Si$_{0.6875}$Ge$_{0.3125}$/Si$_{0.9375}$Sn$_{0.0625}$ heterojunction, (110) orientation, at the in-plane lattice constant of Si$_{0.25}$Ge$_{0.75}$
functional: ML-HSE06 + spin-orbit coupling
remark: this method failed a lab check
electron barrier from the first layer into the second: -0.1 eV

In$_{0.5}$Al$_{0.5}$As$_{0.5625}$P$_{0.4375}$/In$_{0.5}$Al$_{0.5}$P heterojunction, (110) orientation, at the in-plane lattice constant of InP
functional: ML-HSE06 + spin-orbit coupling
remark: this method failed a lab check
electron barrier from the first layer into the second: 0.0 eV

GaAs$_{0.5}$Sb$_{0.5}$/AlAs$_{0.625}$P$_{0.375}$ heterojunction, (001) orientation, at the in-plane lattice constant of InP
functional: ML-HSE06 + spin-orbit coupling
remark: this method failed a lab check
electron barrier from the first layer into the second: -0.1 eV

In$_{0.375}$Al$_{0.4375}$Ga$_{0.1875}$N/Al$_{0.0625}$Ga$_{0.9375}$N heterojunction, (0001) orientation, at the in-plane lattice constant of AlN
functional: ML-HSE06 + spin-orbit coupling
remark: this method failed a lab check
electron barrier from the first layer into the second: 0.7 eV